Estimates from a network trained on simulations for real and hypothetical materials (not calculations).

formula	symmetry	method	average speed of sound [km s⁻¹]
Y₃Ga₂Ge₃	I4cm	ML-r2SCAN	2.86
GaF₃	R3̄c	ML-r2SCAN	3.59
CaGeSb	C2/m	ML-r2SCAN+rVV10	2.25
CuB5H3I2N3	P21/c	ML-r2SCAN+rVV10	1.98
CrCo6In5	Cmmm	ML-r2SCAN	2.93
C₂₀H₂₀F₂O₈Zn	P1	ML-r2SCAN+rVV10	2.21
Y₃Cu₂Al₄	C2/m	ML-r2SCAN	3.79
Ba3IrZn	P21/m	ML-r2SCAN	1.23